Predictions of a model fitted to DFT for materials that may not exist (not first-principles results):

Crystal, Symmetry, Method, Remark, Result
Ca2Cu2HfS5, "P21/m, monoclinic", ML-r²SCAN+rVV10, -, r2SCAN-BTE orientationally averaged lattice thermal conductivity at 300 K in the isotopically pure limit 1.70 W m⁻¹ K⁻¹
Al0.3125Ga0.6875N/In0.25Ga0.75N on GaN(0001), -, ML-HSE06+SOC, this method failed a lab check, Ec(In0.25Ga0.75N) - Ec(Al0.3125Ga0.6875N) -1.03 eV